Surrogate-model predictions for possibly hypothetical materials.

Crystal, Symmetry, Method, me* [m_e]
triclinic Ba1 La1 O6 Sr1 W1, "P-1, no. 2", ML-r²SCAN+U, 1.16
Cs2TlRhI6, Fm-3m, ML-r²SCAN+U+rVV10, 0.43
RaSrLa2Al2O8, Pna21, ML-r2SCAN meta-GGA, 2.38
Na6BeGa2Ni7O14, P-1, ML-r²SCAN+U, 1.05
triclinic Rb1 S2 Te1 Ti1, "P-1, no. 2", ML-r²SCAN+rVV10, 1.40
triclinic Fe2 Ni1 O24 P6 Sn3, "P1, no. 1", ML-r²SCAN+U, 0.64
orthorhombic Ba2 Cl1 O4 V1, "Pbcm, no. 57", ML-r2SCAN meta-GGA, 6.0
Ca2ZnAsP, Cmc21, ML-r2SCAN meta-GGA, 0.38
Mg5Be5Si3C2O20, R3m, ML-r2SCAN meta-GGA, 0.60
CaBiF7, P21/m, ML-r2SCAN meta-GGA, 0.99
cubic Cl8 Cs6 Ra1, "Fm-3m, no. 225", ML-r²SCAN+rVV10, 0.45
monoclinic In1 K1 S1 Se2 Si1, "C2/m, no. 12", ML-r²SCAN+rVV10, 0.73
cubic Ac3 Ir4 N24 Nd9, "P-43m, no. 215", ML-r2SCAN meta-GGA, 1.38
C16H12CoN8, P-1, ML-r²SCAN+rVV10, 12.6
monoclinic SiC2N6H12F6, "C2/m, no. 12", ML-r²SCAN+rVV10, 0.89
tetragonal Be1 Cu1 Rb1 Se2, "I-4m2, no. 119", ML-r2SCAN meta-GGA, 0.28
orthorhombic Ag1 K2 P1, "Cmcm, no. 63", ML-r²SCAN+rVV10, 0.39
orthorhombic Co1 Mg2 O8 V2, "Cmce, no. 64", ML-r²SCAN+U+rVV10, 7.3
monoclinic F6 Ir1 Na2, "C2/m, no. 12", ML-r2SCAN meta-GGA, 25.2
tetragonal Ba5 O2 Sb2, "P4/mmm, no. 123", ML-r²SCAN+rVV10, 0.30
monoclinic Be2 Ge6 K6 Na6 O26 Pb3, "P2_1/c, no. 14", ML-r2SCAN meta-GGA, 0.57
tetragonal Ca11 O41 Si12 Sr3, "I4_1cd, no. 110", ML-r²SCAN+rVV10, 8.2
BaAc2TiO6, R3, ML-r2SCAN meta-GGA, 4.1
monoclinic Ba1 Ga3 O7 Sc1, "C2, no. 5", ML-r2SCAN meta-GGA, 0.42